ML-r2SCAN meta-GGA gives the (001) surface of Ni5As4 in I4/m a surface formation energy of 0.7 J m-2.
ML-r2SCAN meta-GGA predicts that cadmium thioaluminate (CdAl₂S₄) in Pmmn, No. 59 (remark: without LO-TO splitting) has a highest-frequency Γ mode without LO–TO splitting of 486 1/cm.
ML-r²SCAN+rVV10 predicts that the (001) facet of In₂KSbSe₂ in P-4m2, No. 115 has an E_vac − E_VBM of 2.6 eV.
ML-r²SCAN+U gives F₆MgMnTl₂ in Fm-3m, No. 225 a heat of formation of -2.9 eV per atom.
ML-r²SCAN+rVV10 with HSE06 band edges gives NiSi(001) on RuAs₂(101), fit 2 (remark: this method failed a lab check) an electron injection barrier of 0.5 eV.
ML-r²SCAN with HSE06 band edges gives the Sc₅Sn₃–AlN(10-10) interface (remark: this method failed a lab check) an electron injection barrier of 2.3 eV.
ML-r²SCAN with HSE06 band edges predicts that a Zn monovacancy in zinc diphosphide (ZnP₂) in P4₃2₁2, No. 96 (under the most favorable growth conditions for the defect) (remark: further charges may be stable) has a defect formation energy at mid-gap of 1.9 eV.
ML-r2SCAN meta-GGA predicts that Eu₂H₉ZnZr in Imma, No. 74 has a heat of formation of -0.5 eV per atom.
ML-r²SCAN+rVV10 with HSE06 band edges gives La₂TiO₅(001)/Bi₂TeO₆(010) a hole barrier from La₂TiO₅ into Bi₂TeO₆ of -0.1 eV.
ML-r2SCAN meta-GGA predicts that Cs₂F₁₁InMgPo in R-3m, No. 166 has a heat of formation of -3.0 eV per atom.
ML-r2SCAN meta-GGA gives the (20-1) facet of F₈In₂Se₆Sr₇ in C2/m, No. 12 (from the bulk band edges) an E_vac − E_VBM of 4.8 eV.
ML-r²SCAN+rVV10 gives amorphous tantalum bismuth oxide (Ta₀.₆₈Bi₀.₃₂O₂.₁₈) (remark: a learned potential made the glass) a gravimetric density of 8.1 g/cm³.